Surrogate-model predictions

1. θ-Al2O3 (space group C2/m), B on Al's site next to interstitial N: ML-estimated DFT-HSE06 pairing energy for B_Al^× + N_i^× -> (B_Al-N_i)^× (energy released on pairing) 0.75 eV
2. zinc-blende GaAs (space group F-43m, cubic), vacancy–arsenic complex (V_Ga–As_i): ML-DFT-HSE06 pairing energy for V_Ga′′ + As_i^• -> (V_Ga-As_i)′ (energy released on pairing) 2.43 eV
3. m-ZrO2, nitrogen–sodium complex (NO–NaZr): estimated DFT-HSE06 (remark: shallow levels aren't counted) transition level ε(-2/-4) measured from the VBM 2.83 eV
4. monoclinic HfO2, arsenic–strontium complex (AsHf–SrHf): ML-predicted DFT-HSE06 (remark: shallow levels aren't counted) transition level ε(+1/-1) measured from the VBM 1.18 eV
5. low quartz (SiO2), rhenium–carbon complex (Re_Si–C_i): ML-predicted DFT-HSE06 pairing energy for Re_Si^× + C_i′′ -> (Re_Si-C_i)′′ (energy released on pairing) 2.01 eV
6. bixbyite Y2O3, iron–phosphorus complex (FeY–PO): ML-predicted DFT-HSE06 pairing energy for neutral defects (energy released on pairing) 1.63 eV
7. tetragonal HfSiO4 (space group I4_1/amd, tetragonal), iron–nitrogen complex (FeHf–NO): ML-predicted DFT-HSE06 pairing energy for Fe_Hf^× + N_O^• -> (Fe_Hf-N_O)^• (energy released on pairing) 1.72 eV
8. beta-Ga2O3, rhenium–gallium complex (Re_Ga–Ga_i): ML-predicted DFT-HSE06 (remark: shallow levels aren't counted) transition level ε(+4/+3) measured from the VBM 1.98 eV
9. β-Si3N4 (space group P6_3/m, hexagonal), indium–silicon complex (InSi–SiN): ML-DFT-HSE06 pairing energy for In_Si′ + Si_N^• -> (In_Si-Si_N)^× (energy released on pairing) 0.75 eV
10. zinc-blende InP (space group F-43m), Mo on In's site next to Sb on In's site: ML-DFT-HSE06 (remark: shallow levels aren't counted) transition level ε(+2/+1) measured from the VBM 0.73 eV
11. 2H-MoS2, barium–nitrogen complex (Ba_Mo–N_i): surrogate DFT-HSE06 (remark: shallow levels aren't counted) transition level ε(+1/0) measured from the VBM 0.2 eV
12. bixbyite Sc2O3, tantalum–tantalum complex (TaSc–TaSc): ML-estimated DFT-HSE06 (remark: shallow levels aren't counted) transition level ε(0/-1) measured from the VBM 5.29 eV
13. diamond-cubic Ge (space group Fd-3m), Sb on Ge's site next to interstitial Cl: surrogate DFT-HSE06 pairing energy for E_F at the VBM (energy released on pairing) -0.3 eV
14. rutile SnO2 (space group P4_2/mnm, tetragonal), lanthanum–magnesium complex (LaSn–MgSn): ML-DFT-HSE06 (remark: shallow levels aren't counted) transition level ε(-2/-3) measured from the VBM 2.2 eV
15. rock-salt TiC, vacancy-mediated vanadium diffusion on the carbon sublattice: surrogate DFT-r2SCAN migration barrier 4.36 eV
16. c-BN, manganese–oxygen complex (Mn_i–O_i): ML-DFT-HSE06 pairing energy for E_F at the CBM (energy released on pairing) 0.95 eV